Calculated results with some random noise added

At the approximate HSE06 level, the point defect V_Zr in ordered Hf0.5Zr0.5O2 in No. 7 (alloy with ordered site occupancy) (remark: the host may rearrange around v_Zr(-1); v_Zr can rearrange into a lower defect) shows a (−/2−) level relative to the valence band maximum of 1.56 eV.
According to approximate HSE06, the Si_Hf–V_O pair in HfO2 in No. 29 has a (2−/3−) level relative to the valence band maximum of 5.12 eV.